Estimates, from a fitted model

# ML-estimated highest zone-centre phonon frequency [cm-1]; ML-estimated atomic volume Ω [Å³]
CsNi2Br5 | 259 28.8
K2CdSnO4 | 555 15.11
CaRu4Pt3S12 | 410 16.47
AlAu3O6 | 716 11.99
Fe2ZrO4 | 701 11.64
CdCaF4 | 374 13.28
trigonal SrGaGeH (P3m1) | 1145 19.58
La2MnNiO6Pb0.085Mg0.015 | 661 11.70